A fitted model's guesses (not simulated directly):

Ga2GePdS5 in No. 60
functional: ML-r2SCAN + spin-orbit coupling
linear-in-k valence-band spin-splitting parameter: 0.0000 eV Å

RbMgBr3 in No. 166
functional: ML-r2SCAN + spin-orbit coupling
linear-in-k valence-band spin-splitting parameter: 0.0000 eV Å

AuYSnO3 in No. 63
functional: ML-r2SCAN + spin-orbit coupling
linear-in-k valence-band spin-splitting parameter: 0.0000 eV Å

Na3In2ScS6 in No. 12
functional: ML-r2SCAN + spin-orbit coupling
linear-in-k valence-band spin-splitting parameter: 0.0000 eV Å

C3H10ClNO3 in P212121
functional: ML-r2SCAN + spin-orbit coupling
linear-in-k valence-band spin-splitting parameter: 0.0755 eV Å

Pb2IBrF2 in No. 99
functional: ML-r2SCAN + spin-orbit coupling
linear-in-k valence-band spin-splitting parameter: 0.3127 eV Å

Na2TlBiBr6 in R3
functional: ML-r2SCAN + spin-orbit coupling
linear-in-k valence-band spin-splitting parameter: 0.2003 eV Å

YF3 in R-3c
functional: ML-r2SCAN + spin-orbit coupling
linear-in-k valence-band spin-splitting parameter: 0.0000 eV Å

Na2LiNbSe4 in No. 70
functional: ML-r2SCAN + spin-orbit coupling
linear-in-k valence-band spin-splitting parameter: 0.0000 eV Å

Ba2CeYAg10S10 in No. 36
functional: ML-r2SCAN + spin-orbit coupling
linear-in-k valence-band spin-splitting parameter: 0.0861 eV Å

SrAl2SiS6 in C2/c
functional: ML-r2SCAN + spin-orbit coupling
linear-in-k valence-band spin-splitting parameter: 0.0000 eV Å

Rb2Si2Sn2PdSe9O in No. 44
functional: ML-r2SCAN + spin-orbit coupling
linear-in-k valence-band spin-splitting parameter: 0.1552 eV Å

CsTlBr2 in No. 166
functional: ML-r2SCAN + spin-orbit coupling
linear-in-k valence-band spin-splitting parameter: 0.0000 eV Å

Li3GaTe3 in No. 14
functional: ML-r2SCAN + spin-orbit coupling
linear-in-k valence-band spin-splitting parameter: 0.0000 eV Å

Sr2(SeO4)F2 in No. 15
functional: ML-r2SCAN + spin-orbit coupling
linear-in-k valence-band spin-splitting parameter: 0.0000 eV Å

NaCa5Pm30B3PtN36 in No. 160
functional: ML-r2SCAN + spin-orbit coupling
linear-in-k valence-band spin-splitting parameter: 0.1176 eV Å